{"formula": "junction between CdTe and In₀.₈₇₅Al₀.₀₆₂₅Ga₀.₀₆₂₅Sb, (110) orientation, at the in-plane lattice constant of InSb", "xc": "ML-HSE06 with spin–orbit coupling", "remark": "this method failed a lab check", "hole barrier from CdTe into In₀.₈₇₅Al₀.₀₆₂₅Ga₀.₀₆₂₅Sb [eV]": -0.71}
{"formula": "Ag3AsS3", "sg": "P21/c", "xc": "ML-HSE", "estimated band gap E_g [eV]": 2.34}